Machine-learning estimates, not calculations

crystal  space group  case  theory  result
α-GaN  -  Hf on Ga's site next to interstitial Ga  estimated HSE06  equilibrium binding energy at the valence band's top -1.05 eV
rhombohedral LaAlO3  -  As_Al-Nb_Al pair  ML-HSE06  energy released by the reaction As_Al(-1) + Nb_Al(0) → As_Al–Nb_Al(-1) 0.52 eV
ZB InP  -  N on P's site next to interstitial F  ML-predicted HSE06  neutral binding energy 0.45 eV
Hf0.5Zr0.5O2 in hafnia's polar orthorhombic form, with Hf and Zr in alternate (001) planes  -  B on Hf's site next to a vacancy of Hf  surrogate HSE06  pair binding energy at total charge -3 0.86 eV
α-quartz SiO2  -  complex of substitutional Cd on the Si sublattice and a K atom at an interstitial site  surrogate HSE06  neutral binding energy 7.45 eV
bixbyite In2O3  -  Si substituting for In next to O substituting for In  ML-HSE06  binding energy, neutral complex from neutral partners 1.58 eV
rutile SnO2  -  Nb at a site normally held by Sn with S on the O sublattice as its nearest neighbour  estimated HSE06  binding energy (positive if they attract) (Fermi level at mid-gap) -0.02 eV
Cu2O  Pn-3m  Cu monovacancy as a nearest neighbour of Sn substituting for Cu  surrogate HSE06  binding energy when E_F lies at the conduction band's bottom 0.15 eV
wurtzite ZnO  -  Y-on-Zn substitution as a nearest neighbour of O at a site normally held by Zn  ML-estimated HSE06  binding energy (positive if they attract) (O_Zn(-1) + Y_Zn(+1) → O_Zn–Y_Zn(0)) 1.38 eV
zinc-blende GaAs  F-43m  one F atom in an interstitial position directly beside Ge substituting for Ga  surrogate HSE06  binding energy at E_F = the conduction band's bottom 0.39 eV
silicon  -  Sb_Si-Fe_i complex  estimated HSE06  binding energy (positive if they attract) (between neutral defects) 0 eV
MgO  Fm-3m  substitutional Lu on the Mg sublattice next to Ti in place of one Mg atom  estimated HSE06  binding energy associated with Lu_Mg(+1) + Ti_Mg(0) → Lu_Mg–Ti_Mg(+1) 0.22 eV
hexagonal La2O3  P-3m1  As on O's site next to P on La's site  estimated HSE06  binding energy of the neutral pair 2.17 eV
fluorite CaF2  -  complex of Be at a Ca site and C in place of one F atom  ML-predicted HSE06  energy lowering upon pairing, Be_Ca(0) + C_F(0) → Be_Ca–C_F(0) 1.87 eV
zinc-blende GaP  -  one Te atom in place of a host P atom as a nearest neighbour of an interstitial Ni atom  ML-HSE06  binding energy (attraction positive) for Te_P(+1) + Ni_i(0) → Te_P–Ni_i(+1) 0.06 eV
zinc-blende GaSb  -  one C atom in an interstitial position as a nearest neighbour of the Na interstitial  ML-predicted HSE06  binding energy (positive if they attract) (Fermi level at the valence band's top) 0.39 eV